# Predictions of a model fitted to DFT for known or invented materials

Compound; Symmetry; Case; Theory; Remark; Transition level above valence band (+1/0) [eV]
Sn2SiSe4; Pnma; Sn self-interstitial; ML-DFT-HSE06; further charges may be stable; 0.92